Surrogate-model predictions

We ran ML-predicted r2SCAN+rVV10 on WC-type ZrTe(10-11) on a monoclinic LuTaO4(010) substrate (remark: this method failed a lab check: work of separation) and found that its work of separation per unit area is 1.4 J m-2.
When tetragonal TiAl3(112) on a fcc Pd(100) substrate is calculated with ML-predicted r2SCAN+rVV10, the work of separation per unit area is 4.6 J m-2.